- interface between Ca(111) and Nb2C(01−11) (anti-CdI2 type): ML-r2SCAN+rVV10 (remark: this method failed a lab check) ideal work of separation 1.95 J/m^2
- interface between Ir(001) and GaPO4(01−12) (berlinite type): ML-r2SCAN+rVV10 (remark: this method failed a lab check) ideal work of separation 1.25 J/m^2
- interface between Be(0001) and Mo2N(101) (anti-anatase type): ML-r2SCAN+rVV10 (remark: this method failed a lab check) ideal work of separation 3.34 J/m^2
- interface between La(111) and La2SiO5(−101) (X1 oxyorthosilicate type): ML-r2SCAN+rVV10 (remark: this method failed a lab check) ideal work of separation 1.27 J/m^2
- Pt(111) on Ta-ended Ta2N(10−11) (ε-Fe2N structure): ML-r2SCAN+rVV10 (remark: this method failed a lab check) ideal work of separation 5.73 J/m^2
- interface between Sn(100) and PdSi(111) (MnP type): ML-r2SCAN+rVV10 (remark: this method failed a lab check) ideal work of separation 1.60 J/m^2
- interface between Sb(0001) and CoSi(110) (FeSi type): ML-r2SCAN+rVV10 (remark: this method failed a lab check) ideal work of separation 0.94 J/m^2
- interface between CuAu(101) and Ca-terminated CaSnO3(010) (orthorhombic perovskite type): ML-r2SCAN+rVV10 (remark: this method failed a lab check) ideal work of separation 0.90 J/m^2